A fitted model's guesses.

compound & space group & system & method & thermal diffusivity of the lattice [mm²/s] \\
\hline
Mn2WO6 & P42/mnm & at 300 K & ML-r²SCAN+U & 2.55 \\
YPa₃V₄WSi₃O₂₈ & No. 1 & calculated at 300 K & ML-r²SCAN+U & 0.63 \\
KSr₂Ag₂F₁₀ & No. 63 & calculated at 300 K & ML-DFT-r2SCAN & 0.55 \\
phosphorus pentaselenide & No. 15 & calculated at 300 K & ML-r²SCAN+rVV10 & 0.58 \\
Sr₂BN₂Cl & No. 11 & calculated at 300 K & ML-DFT-r2SCAN & 1.39 \\
Ca₃Po₄O₁₁ & No. 2 & calculated at 300 K & ML-DFT-r2SCAN & 0.76 \\
NaRhO2 & R-3m & at 300 K & ML-DFT-r2SCAN & 12.4 \\
CaV3Si4O12 & P21/c & at 300 K & ML-r²SCAN+U & 2.64 \\
uranium trioxide & No. 2 & calculated at 300 K & ML-DFT-r2SCAN & 2.05 \\
BaSnGe₃As₅P & No. 107 & calculated at 300 K & ML-DFT-r2SCAN & 0.66 \\
SnHf(BO3)2 & P-1 & at 300 K & ML-r²SCAN+U & 1.03 \\
ZnTi2O2(PO4)2 & Fdd2 & at 300 K & ML-DFT-r2SCAN & 0.96 \\
SrCaLaTaO₆ & No. 7 & calculated at 300 K & ML-DFT-r2SCAN & 0.98 \\
Mg2PbO3 & Cc & at 300 K & ML-r²SCAN+U & 1.68 \\
Ca₅As₄ & No. 64 & calculated at 300 K & ML-r²SCAN+rVV10 & 1.28 \\
Bi₂Si₄O₁₁ & No. 15 & calculated at 300 K & ML-DFT-r2SCAN & 1.26 \\
AlSnSbO6 & P-31c & at 300 K & ML-DFT-r2SCAN & 8.7 \\
Cu2InBaSe2S2 & P1 & at 300 K & ML-DFT-r2SCAN & 0.83 \\
Ba₂RaSb₂ & No. 164 & calculated at 300 K & ML-r²SCAN+rVV10 & 1.48 \\
Sr₄Mn₄NbFeO₁₃ & No. 146 & calculated at 300 K & ML-r²SCAN+U & 0.79 \\
CsAcW₂O₈ & No. 15 & calculated at 300 K & ML-DFT-r2SCAN & 1.02 \\
NiHf2N4H2 & Pnnm & at 300 K & ML-DFT-r2SCAN & 3.76 \\
Rb₂Mg₄HgS₇ & No. 5 & calculated at 300 K & ML-r²SCAN+rVV10 & 0.70 \\
BaYAuTe₂S & No. 15 & calculated at 300 K & ML-r²SCAN+rVV10 & 0.75 \\
Sr₃Sc₂TeO₉ & No. 186 & calculated at 300 K & ML-DFT-r2SCAN & 0.61 \\
KSiIO6 & P312 & at 300 K & ML-DFT-r2SCAN & 4.4 \\
HgZnS₂ & No. 33 & calculated at 300 K & ML-DFT-r2SCAN & 0.62 \\
Zr₇TcO₁₆ & No. 1 & calculated at 300 K & ML-DFT-r2SCAN & 2.27 \\
Bi₁₄O₁₃S₈ & No. 148 & calculated at 300 K & ML-r²SCAN+rVV10 & 0.47 \\
K2ScMo2O8F & P42/m & at 300 K & ML-r²SCAN+U & 0.54 \\
Sr₃Ga₃Ge₁₆SbPb₂O₄₆ & No. 2 & calculated at 300 K & ML-DFT-r2SCAN & 0.92 \\
Mn₂TeSe & No. 26 & calculated at 300 K & ML-r²SCAN+rVV10 & 2.38 \\